ML-r²SCAN+rVV10 with HSE06 band edges predicts that the orthorhombic ScAlN2(100) [wurtzite (11-20)]/trigonal HfS2(0001) heterojunction has a valence band offset ΔE_v (positive if lower in HfS2) of 1.0 eV.
ML-r²SCAN+rVV10 with HSE06 band edges predicts that the cubic CdF2(111)/monoclinic Te2O5(001) heterojunction has a valence band offset ΔE_v (positive if lower in Te2O5) of -1.4 eV.
ML-r²SCAN+rVV10 with HSE06 band edges predicts that the hexagonal AgCoO2(0001)/rhombohedral La4Ti3O12(0001) heterojunction has a valence band offset ΔE_v (positive if lower in La4Ti3O12) of 1.9 eV.
ML-r²SCAN+rVV10 with HSE06 band edges gives the tetragonal ZnF2(100)/rhombohedral RbTbSe2(0001) heterojunction (remark: 4f levels left out) a valence band offset ΔE_v (positive if lower in RbTbSe2) of -5.6 eV.
ML-r²SCAN+rVV10 with HSE06 band edges predicts that the orthorhombic SiS2(010)/triclinic In4Sn3O12(100) heterojunction, fit 2 has a valence band offset ΔE_v (positive if lower in In4Sn3O12) of 0.7 eV.
ML-r²SCAN+rVV10 with HSE06 band edges predicts that I-42d SiO2(001) on Cmcm Ta3N5(110) has a valence band offset ΔE_v (positive if lower in Ta3N5) of -2.7 eV.
ML-r²SCAN+rVV10 with HSE06 band edges gives R3m GeTe(11-20) on P42/mnm TiO2(110), fit 3 a valence band offset ΔE_v (positive if lower in TiO2) of 3.1 eV.
ML-r²SCAN+rVV10 with HSE06 band edges gives the tetragonal Cu2WS4(001)/tetragonal CuInSe2(110) heterojunction a valence band offset ΔE_v (positive if lower in CuInSe2) of -1.1 eV.